Estimated by a model fitted to DFT

Compound, Theory, Remark, W_sep [J/m²]
Im-3m Mo(110) on P63/mmc Be(0001), estimated r²SCAN+rVV10, -, 4.4
film of beryllium (0001) on Pb-terminated lead titanate (100) (tetragonal perovskite type), estimated r²SCAN+rVV10, this method failed a lab check: a work of adhesion's change between two substrates, 0.6
P63/mcm Sc5Si3(10-10) on P4/mmm TiAl(110), estimated r²SCAN+rVV10, -, 2.8
Zr5Si3 (10-10)/ScRh3 (110) interface, estimated r²SCAN+rVV10, -, 5.3
I-4 Ni3P(101) on Pm-3m TbZn(111), estimated r²SCAN+rVV10, -, 3.5
Cmcm ScSi(010) on I4/mmm Y2BiO2(001), estimated r²SCAN+rVV10, -, 1.7
I4/mmm Ba2HfS4(110) on Pnma SrH2(011), estimated r²SCAN+rVV10, -, 1
film of platinum (001) on Mo-terminated strontium molybdate(IV) (001) (cubic perovskite type), estimated r²SCAN+rVV10, "this method has passed no lab check, and failed one on pairs that react", 2.6